Task: estimate the ML model of a dielectric-dependent hybrid + spin-orbit coupling result for the junction between LaYO₃ and LaScO₃ (substrate: BaTiO₃(001)) (remark: this method failed a lab check).
Answer: valence band offset Ev(LaYO₃) − Ev(LaScO₃) -0.08 eV